Approximate values from a learned model for real and hypothetical materials (not first-principles results):

ML-DFT (r2SCAN) predicts that Pd₂PtAg in No. 166 has an enthalpy of formation of -0.04 eV atom⁻¹.
ML-r2SCAN+rVV10 predicts that Ag₈SnAuSe₁₀ in No. 87 has an enthalpy of formation of -0.12 eV atom⁻¹.
ML-DFT (r2SCAN) gives Nb₁₂InSnSb₂ in No. 69 an enthalpy of formation of -0.17 eV atom⁻¹.
ML-DFT (r2SCAN) predicts that TiTa₃Mo₂ in No. 123 has an enthalpy of formation of -0.08 eV atom⁻¹.
ML-r2SCAN+rVV10 predicts that NdSiTe in No. 129 has an enthalpy of formation of -1.00 eV atom⁻¹.
ML-r2SCAN+rVV10 predicts that Ba₄SiS₆ in No. 9 has an enthalpy of formation of -2.09 eV atom⁻¹.
ML-r2SCAN+rVV10 gives Nb₃Ni₄Ge₂PPdRu₃ in No. 174 an enthalpy of formation of -0.44 eV atom⁻¹.
ML-DFT (r2SCAN) gives Mn₃Zn₄Si₅Rh₈ in No. 65 an enthalpy of formation of -0.63 eV atom⁻¹.